# Predictions of a model fitted to DFT for real and hypothetical materials (not first-principles results)

ML-r²SCAN+SOC gives Ac2BeN2I2 in I4/mmm, No. 139 a magnitude of the conduction-band spin splitting of 0.0 meV.

ML-r²SCAN gives Ti3NiFe4Co4AlSi3 in P4/mmm, No. 123 a μ_0M_s of 0.250 T.

ML-r²SCAN predicts that BaPd6Si4 in P-6m2, No. 187 has a N(EF) including spin-orbit coupling of 0.372 per eV per atom.

ML-r²SCAN gives YHo4Sb5 in Immm a reflectance (λ = 550 nm) of 39.1 %.